ML-r2SCAN predicts that largely disordered CdPt on top of a-Al2O3, with 4.5 O/nm² at the interface (remark: a learned potential made the glass) has an ideal work of separation with unrelaxed surfaces of 2.80 J/m^2. ML-r²SCAN+U+rVV10, with HSE06's ε∞ gives Ba4Sr3U2Cu2NiO16 [P21/c, No. 14] a static dielectric constant ε_0 of 15.9.